Within ML-r²SCAN+rVV10 and r²SCAN, orthorhombic strontium calcium lead sulfide SrCa3Pb2S6 (space group Pmm2) is found to have a sum of infrared (IR) band intensities of 6357 km/mol.
Within ML-r2SCAN, tetragonal intermetallic Zr2Ir2In (space group P4_2/mnm) is found to have a c_v at 298 K of 0.175 J/g·K.
Within ML-r2SCAN, cubic magnesium hafnium sulfide Mg6HfS8 (space group Fm-3m) (300 K) is found to have a median group velocity of heat-carrying phonons of 3.17 km/s.
ZnO(0001) covered by Er3Si5 was studied in ML-r²SCAN with HSE06 band edges (remark: this method failed a lab check; 4f levels left out), where its p-type SBH equals 3.17 eV.
monoclinic intermetallic K3FrCu2Sn2 (space group Pm) was studied in ML-r²SCAN shifted to the HSE06 gap, where its ideal solar cell efficiency for a 0.5 μm thick absorber with direct absorption only equals 20.0 %.
monoclinic CoPTe (space group P2_1/c) was studied in ML-r²SCAN+rVV10, where its Young's modulus E equals 228 GPa.
Within ML-r²SCAN+rVV10, Sb(0001) [R-3m] on NbRh3(100) [Pm-3m], coincidence cell 4 is found to have a V_CPD of -0.52 eV.
Within ML-r2SCAN, monoclinic Sr2PbOF6 (space group Cc) (300 K) is found to have a median relaxation time of heat-carrying phonons of 5.2 ps.
Within ML-r2SCAN, monoclinic gold arsenide Au5As (space group C2/m) is found to have a product of resistivity and mean free path of 13.9 ×10⁻¹⁶ Ω m².
Within ML-r²SCAN+U, monoclinic rubidium manganese oxide Rb2Mn3O4 (space group C2/c) is found to have a maximum spin moment within an atomic sphere of 4.01 μ_B.
Within ML-r²SCAN + spin-orbit coupling, Zn3GaBO6 (space group R3m) is found to have a spin-splitting energy ΔE (CB) of 0.0 meV.
Hf15Zr5Sn8N32 (space group Cmcm) was studied in ML-r2SCAN, where its density of states at the Fermi level equals 0.108 per eV per atom.
monoclinic Li6Ge2O7 (space group C2/c) was studied in ML-r2SCAN, where its K/μ equals 1.63.
triclinic C18H6F18N2 (space group P-1) was studied in ML-r²SCAN+rVV10, where its electron density-of-states effective mass equals 5.5 m₀.
Within ML-r2SCAN, monoclinic intermetallic InFeNi8Pd3 (space group C2/m) is found to have a current spin polarization of 71 %.
Within ML-r2SCAN, tetragonal intermetallic Zr2NiIn (space group P4/mmm) is found to have a magnetic moment of 0.001 μB/atom.